Estimates for ideal, clean interfaces

According to ML-r2SCAN+rVV10, LaCuO3(01-12) deposited on CrO2(101) has a work of separation of 3.52 J/m².
At the ML-r2SCAN+rVV10 level, TiRu(100) deposited on Ti5Al2C3(0001) shows a work of separation of 4.98 J/m².
According to ML-r2SCAN+rVV10, the Sc(0001)/Sr-terminated SrMoO3(001) interface (remark: this method has passed no lab check, and failed one on pairs that react) has a work of separation of 1.86 J/m².
At the ML-r2SCAN+rVV10 level, the Cu(001)/Al2SiO5(001) interface (remark: this method failed a lab check: a work of adhesion's change between two substrates) shows a work of separation of 0.83 J/m².
At the ML-r2SCAN+rVV10 level, LaZn(110) deposited on RbN3(001) (remark: this method failed a lab check: work of separation) shows a work of separation of 0.71 J/m².
According to ML-r2SCAN+rVV10, NbAu2(10-10) deposited on GaF3(01-12) (remark: this method failed a lab check: work of separation) has a work of separation of 2.17 J/m².
According to ML-r2SCAN+rVV10, YRh2(111) deposited on ScGe2(010) has a work of separation of 3.58 J/m².
According to ML-r2SCAN+rVV10, C2/m AlNbO4(001) on R-3m NaRhO2(0001) has a work of separation of 0.71 J/m².
According to ML-r2SCAN+rVV10, YPd3(110) deposited on LaGa2(10-12) has a work of separation of 3.08 J/m².
According to ML-r2SCAN+rVV10, Pd16S7(110) deposited on As2Te3(201) (remark: this method failed a lab check: work of separation) has a work of separation of 1.57 J/m².
According to ML-r2SCAN+rVV10, I4/m Zr5Te4(100) on Fm-3m Pt(110) has a work of separation of 3.59 J/m².
According to ML-r2SCAN+rVV10, AlTi4N3(0001) deposited on Ir(111) has a work of separation of 6.38 J/m².
At the ML-r2SCAN+rVV10 level, I4/mcm V5Si3(100) on Fm-3m Cu(100) shows a work of separation of 3.61 J/m².
At the ML-r2SCAN+rVV10 level, TlAgTe(100) deposited on AgLaOS(001) shows a work of separation of 1.12 J/m².
At the ML-r2SCAN+rVV10 level, TiH2(112) deposited on YGe3(010) shows a work of separation of 2.32 J/m².
At the ML-r2SCAN+rVV10 level, R-3c NdAlO3(10-14) on Pbcn CaNb2O6(010) shows a work of separation of 2.04 J/m².
According to ML-r2SCAN+rVV10, ScPt(110) deposited on AlF3(01-12) (remark: this method failed a lab check: work of separation) has a work of separation of 0.84 J/m².
According to ML-r2SCAN+rVV10, HfMo2(100) deposited on Pd2Si(10-10) has a work of separation of 4.31 J/m².
According to ML-r2SCAN+rVV10, YIr2(111) deposited on TiAl3(101) has a work of separation of 4.05 J/m².
At the ML-r2SCAN+rVV10 level, the Ba(110)/BaO(110) interface (remark: this method failed a lab check: a work of adhesion's change between two substrates) shows a work of separation of 0.87 J/m².
According to ML-r2SCAN+rVV10, NbIr3(110) deposited on CdO(100) (remark: this method failed a lab check: work of separation) has a work of separation of 2.29 J/m².
According to ML-r2SCAN+rVV10, Ga(010) on LiYF4(101) (scheelite structure) (remark: this method failed a lab check: a work of adhesion's change between two substrates) has a work of separation of 0.38 J/m².
At the ML-r2SCAN+rVV10 level, the Ca(001)/CaMoO4(112) interface (remark: this method failed a lab check: a work of adhesion's change between two substrates) shows a work of separation of 1.59 J/m².
At the ML-r2SCAN+rVV10 level, Nb2GaC(10-10) deposited on Ni2Ge(101) shows a work of separation of 2.55 J/m².